Estimates from a network trained on simulations for possibly hypothetical materials (not simulated directly):

[ML-r2SCANh] BeLi2S4Si (I-4): static relative permittivity = 7
[ML-r2SCAN and HSE06] Cr3In2S8Ti (R-3m): static relative permittivity = 12